Estimates for ideal, clean interfaces

Pm-3n Nb$_{3}$Ge(110) with a Pm-3m MgPd(110) overlayer by surrogate r2SCAN+rVV10 => W$_{sep}$ 2.87 J/m2
Pnnm CaBr$_{2}$(110) with a P4$_{1}$2$_{1}$2 TeO$_{2}$(101) overlayer by surrogate r2SCAN+rVV10 => W$_{sep}$ 0.26 J/m2
Fd-3m Lu$_{2}$Ti$_{2}$O$_{7}$(100) with an I4/mmm WSi$_{2}$(001) overlayer by surrogate r2SCAN+rVV10 (remark: this method failed a lab check: work of separation) => W$_{sep}$ 1.73 J/m2
R-3m Sb(0001) with a Fm-3m TiC(100) overlayer by surrogate r2SCAN+rVV10 => W$_{sep}$ 0.72 J/m2
Na(110) on Al-ended LiAlO2(101) (γ-LiAlO2 structure) by surrogate r2SCAN+rVV10 (remark: this method failed a lab check: a work of adhesion's change between two substrates) => W$_{sep}$ 1.12 J/m2
P4/mmm MnPt(101) on Pmn21 Te2SO7(010) by surrogate r2SCAN+rVV10 (remark: this method failed a lab check: work of separation) => W$_{sep}$ 0.61 J/m2
P6/mmm TiB2(0001) on Pm-3m CoGa(111) by surrogate r2SCAN+rVV10 => W$_{sep}$ 5.28 J/m2
Cc BiScO$_{3}$(010) with a Fd-3m ZnAl$_{2}$O$_{4}$(110) overlayer by surrogate r2SCAN+rVV10 => W$_{sep}$ 2.23 J/m2
P4/nmm Bi$_{2}$OS$_{2}$(001) with a Pm-3m BaSnO$_{3}$(110) overlayer by surrogate r2SCAN+rVV10 => W$_{sep}$ 0.69 J/m2
Fm-3m CaF$_{2}$(110) with a P-4m2 AlInP$_{2}$(100) [zincblende (110)] overlayer by surrogate r2SCAN+rVV10 => W$_{sep}$ 1.25 J/m2
Fm-3m NbC(100) with a Pnma Ni$_{2}$Ge(001) overlayer by surrogate r2SCAN+rVV10 => W$_{sep}$ 2.99 J/m2
I4$_{1}$/amd Sn(100) with a P6$_{3}$/mmc PtSn(10-10) overlayer by surrogate r2SCAN+rVV10 => W$_{sep}$ 1.5 J/m2